Estimates for ideal, clean interfaces

surrogate r2SCAN+rVV10 predicts that a pyrite CuS2 (100)/cubic Pd13Te3 (100) stack has an ideal work of separation of 1.61 J m⁻².
surrogate r2SCAN+rVV10 gives a hexagonal close-packed Lu (0001)/monoclinic Ni3Sn4 (20-1) stack an ideal work of separation of 3.11 J m⁻².
surrogate r2SCAN+rVV10 gives Fm-3m TaC(100) on P21/m ZrTe3(10-1) an ideal work of separation of 0.98 J m⁻².
surrogate r2SCAN+rVV10 predicts that a tetragonal NbPd3 (001)/pyrochlore La2Sn2O7 (100) stack (remark: this method failed a lab check: work of separation) has an ideal work of separation of 2.8 J m⁻².
surrogate r2SCAN+rVV10 predicts that a tetragonal Nb4N5 (100)/hexagonal Be (10-11) stack has an ideal work of separation of 2.41 J m⁻².
surrogate r2SCAN+rVV10 predicts that a cubic TiRu (111)/orthorhombic Ag3AsS4 (010) stack (remark: this method failed a lab check: work of separation) has an ideal work of separation of 2.97 J m⁻².
surrogate r2SCAN+rVV10 predicts that an orthorhombic ZrSi (010)/hexagonal CuS (0001) stack has an ideal work of separation of 1.57 J m⁻².
surrogate r2SCAN+rVV10 gives Al(001) on Ta3N5(110) (pseudobrookite structure) (remark: this method failed its lab check) an ideal work of separation of 1.38 J m⁻².
surrogate r2SCAN+rVV10 gives Pm-3m NbO(110) on P63/mmc CaIn2P2(10-10) (remark: this method failed a lab check: work of separation) an ideal work of separation of 1.07 J m⁻².
surrogate r2SCAN+rVV10 predicts that a low-BaSi2O5 (100)/rhombohedral Sr2NI (10-14) stack has an ideal work of separation of 0.7 J m⁻².
surrogate r2SCAN+rVV10 gives a CsCl-type TbMg (100)/monoclinic NbSb2 (20-1) stack an ideal work of separation of 2.57 J m⁻².
surrogate r2SCAN+rVV10 predicts that an orthorhombic Cu3Sn (021)/hexagonal Ru (10-10) stack has an ideal work of separation of 4.21 J m⁻².
surrogate r2SCAN+rVV10 predicts that a tetragonal MoO2 (100)/hexagonal ScB2 (11-20) stack has an ideal work of separation of 2.77 J m⁻².
surrogate r2SCAN+rVV10 predicts that an orthorhombic BiTaO4 (010)/monoclinic ZrS3 (001) stack has an ideal work of separation of 0.26 J m⁻².
surrogate r2SCAN+rVV10 gives I4/mcm Mo2B(001) on Fm-3m NaCl(100) (remark: this method failed a lab check: work of separation) an ideal work of separation of 0.53 J m⁻².
surrogate r2SCAN+rVV10 predicts that a hexagonal Re (0001)/B3 BeTe (111)A stack (remark: this method failed a lab check: work of separation) has an ideal work of separation of 2.02 J m⁻².